Approximate values from a learned model for real and hypothetical materials (not first-principles results)

| formula | space group | functional | result |
|---|---|---|---|
| Ce5P19Ru31Sc2 | P-1 | ML-r2SCAN | plasma frequency 1.48 eV |
| InTe3 | Im-3m | ML-r²SCAN+rVV10, from the Fermi surface | mean plasma frequency 7.95 eV |
| CaCo4Zn8 | P6/mmm | ML-r2SCAN | plasma frequency 4.13 eV |
| MgPd2Y2 | P4/mbm | ML-r2SCAN | plasma frequency 3.86 eV |
| Cr8Ta16Ti3W21 | P1 | ML-r2SCAN | plasma frequency 4.13 eV |
| La4LiS10 | P21212 | ML-r2SCAN | plasma frequency 2.35 eV |
| LaIr2B2 | P4/nmm | ML-r2SCAN | plasma frequency 4.02 eV |
| YRhSnSe3 | F-43m | ML-r²SCAN+rVV10 | plasma frequency 1.31 eV |
| CuLa4Rh | P21/m | ML-r2SCAN | plasma frequency 2.34 eV |
| Ga5Y2Zn3 | Ibam | ML-r2SCAN | plasma frequency 4.28 eV |
| CuCo7Ni2 | P-1 | ML-r2SCAN | plasma frequency 6.13 eV |
| Al8TiY3 | R3m | ML-r2SCAN | plasma frequency 2.61 eV |
| NbTe | I41md | ML-r2SCAN | plasma frequency 3.75 eV |
| Pt7Si4Y3 | C2/m | ML-r2SCAN | plasma frequency 2.88 eV |
| Y2Pt6Rh2Au9 | R-3m | ML-r2SCAN | plasma frequency 3.37 eV |
| Al16Rh3 | Ccce | ML-r2SCAN | plasma frequency 3.03 eV |
| YZr3NbCoSnRh | Cmm2 | ML-r2SCAN | plasma frequency 2.49 eV |
| La2Ni2Ru | C2/c | ML-r2SCAN | plasma frequency 2.37 eV |
| AlLaNi | P21/c | ML-r2SCAN | plasma frequency 2.12 eV |
| Au7Pd7RhY3 | Pmmn | ML-r2SCAN | plasma frequency 3.56 eV |
| BaO2Ru4 | Cmmm | ML-r2SCAN | plasma frequency 3.73 eV |
| AuPdSrZn | P4/mmm | ML-r2SCAN | plasma frequency 5.60 eV |
| ordered TiTa0.5Nb0.5 | Cmcm | ML-r2SCAN | plasma frequency 4.54 eV |
| LaNi3 | Pnma | ML-r2SCAN | plasma frequency 2.12 eV |